Machine-learning estimates, not calculations

[ML-predicted r2SCAN+rVV10] Nb3S4(10-10) (P6_3/m)/WTe2(001) (Pmn2_1) junction: interfacial work of separation = 1.04 J/m²
[ML-predicted r2SCAN+rVV10] ScAl3(111) (Pm-3m)/RhTe(10-10) (P6_3/mmc) junction: interfacial work of separation = 1.75 J/m²
[ML-predicted r2SCAN+rVV10] Ti3Ge(101) (I-4)/TaN(10-10) (P-62m) junction: interfacial work of separation = 4.97 J/m²
[ML-predicted r2SCAN+rVV10] SiC(111)A (F-43m)/MgPSe3(0001) (R-3) junction: interfacial work of separation = 1.56 J/m²